Estimates, from a fitted model

Columns: ML-estimated modulus of compression [gigapascals]; ML-estimated formation enthalpy [eV/atom]; ML-estimated volume per atom [Å³ per atom]; ML-estimated Debye temperature [K]
Cd3P2Se8: 33, -0.42, 25.9, 182
orthorhombic NaFeVO4 (space group Pnma): 100, -2.18, 11.61, 497
VSO: 71, -1.72, 14.07, 399
CuVO2: 150, -1.87, 10.87, 446
tetragonal NdFeAsO0.92F0.08 (space group P4/nmm): 100, -1.94, 16.92, 316
hafnium selenite: 35, -1.87, 15.38, 254
GdTbO3: 150, -3.82, 14.40, 400
Cs6Ta4Se25: 15, -0.81, 31.5, 139
europium orthotantalate: 170, -3.44, 12.57, 401
TaYCa5Cl6O18: 47, -1.66, 15.03, 319
B6S: 180, -0.42, 8.77, 1210
Mg16SrBa2: 30, -0.06, 28.4, 303
SrMnO2.9S0.1: 140, -2.58, 11.93, 483
AuAgY2O5: 130, -2.29, 14.01, 331
Gd2K4Si6Ge4O25: 76, -2.81, 14.33, 448
BaCuC2O6: 50, -1.91, 12.92, 321